1. BaInGe2Se6 (C2/c), (10-2) surface: ML-RPBE DFT-RPBE adsorption energy E_ads of C 4.07 eV
2. Ni10SnP3 (0001) surface (No. 164): ML-RPBE RPBE adsorption energy of CH3 0.67 eV
3. V3CoNi2 (110) surface (No. 123): ML-RPBE DFT-RPBE adsorption energy E_ads of C 0.73 eV
4. Hf2Ti3N4 (10-1) surface (No. 12): ML-BEEF-vdW, on RPBE's structures adsorption energy ΔE_H calculated with the BEEF-vdW functional -0.45 eV
5. Ta15O37 (113) surface (No. 69): ML-r²SCAN Ead of F using r²SCAN -2.24 eV
6. La4Ga4H (31-1) surface (No. 8): an ML model of the study of adsorption in HSE06+D4 (starting from r2SCAN+rVV10's structures) E_ads(S) from HSE06+D4 -3.16 eV
7. B4H11C6BrO2 (1-11) surface (No. 2): an ML model of the study of adsorption in HSE06+D4 (starting from r2SCAN's structures) E_ads(H) from HSE06+D4 0.97 eV
8. UHf2C3 (10-10) surface (No. 194): ML-RPBE DFT-RPBE adsorption energy E_ads of O -2.22 eV
9. AuAl4 (010) surface (No. 68): an ML model of the study of adsorption in HSE06 (starting from r2SCAN's structures) adsorption energy E_ads of OH calculated with the HSE06 hybrid functional -1.43 eV
10. ScRhAl (210) surface (No. 62): ML-RPBE DFT-RPBE adsorption energy E_ads of H -0.45 eV
11. RaGe7P12 (21-34) surface (No. 148): an ML model of the study of adsorption in HSE06+D4 (starting from r2SCAN's structures) E_ads(F) from HSE06+D4 -1.08 eV
12. Ta10Ir3Pd2W4 (30-2) surface (No. 6): ML-RPBE RPBE adsorption energy of COOH -1.85 eV
13. Bi2CdMnO6 (C2/c), (11-1) surface: ML-RPBE DFT-RPBE adsorption energy E_ads of O 2.49 eV
14. Zn5Ga3Fe15Sb16 (001) surface (No. 60): an ML model of the study of adsorption in HSE06+D4 (starting from r2SCAN+rVV10's structures) E_ads(O) from HSE06+D4 0.31 eV
15. LaRh6Fe4 (P-6m2), (20-21) surface: ML-RPBE RPBE adsorption energy of CO -2.05 eV
16. LaTi5RePTe7 (P1), (100) surface: ML-RPBE DFT-RPBE adsorption energy E_ads of C 2.78 eV
17. Y3Fe6Ga2 (110) surface (No. 229): ML-r²SCAN Ead of H using r²SCAN -1.07 eV
18. LaPdSi6 (101) surface (No. 123): ML-RPBE DFT-RPBE adsorption energy E_ads of N -0.51 eV
19. Ho8Pd3Pt3 (001) surface (No. 139): an ML model of the study of adsorption in HSE06 (starting from r2SCAN's structures) adsorption energy E_ads of CO calculated with the HSE06 hybrid functional -2.10 eV
20. LaBiAl2O6 (Imm2), (010) surface: ML-RPBE RPBE adsorption energy of OOH 3.93 eV
21. SrNiC (101) surface (No. 131): ML-RPBE DFT-RPBE adsorption energy E_ads of H -0.59 eV
22. CeN2 (10-1) surface (No. 15): ML-RPBE RPBE adsorption energy of OH -0.51 eV
23. Ca13Al14 (10-1) surface (No. 12): ML-RPBE RPBE adsorption energy of CH3 0.22 eV
24. V3C (111) surface (No. 59): ML-RPBE RPBE adsorption energy of CO -2.70 eV
25. MnNi15Zn4 (P4/mmm), (001) surface: an ML model of the study of adsorption in HSE06 (starting from r2SCAN's structures) HSE06 adsorption energy of H -0.62 eV
26. Y4CuZn2Al (R-3m), (01-15) surface: ML-BEEF-vdW, on RPBE's structures adsorption energy ΔE_S calculated with the BEEF-vdW functional -3.26 eV
27. HfTi2O6 (10-1) surface (No. 12): ML-RPBE DFT-RPBE adsorption energy E_ads of N 2.46 eV
28. La2SnTe (101) surface (No. 141): an ML model of the study of adsorption in HSE06+D4 (starting from r2SCAN's structures) E_ads(S) from HSE06+D4 -2.26 eV
29. Sr3B2N4 (100) surface (No. 227): ML-RPBE DFT-RPBE adsorption energy E_ads of C 3.63 eV
30. TbSc2Fe3 (11-23) surface (No. 146): ML-RPBE DFT-RPBE adsorption energy E_ads of O -2.82 eV
31. MoSb (P4/nmm), (001) surface: ML-r²SCAN Ead of C using r²SCAN 3.54 eV
32. Sc3Ta2S10 (C2/m), (40-3) surface: ML-RPBE DFT-RPBE adsorption energy E_ads of H -0.59 eV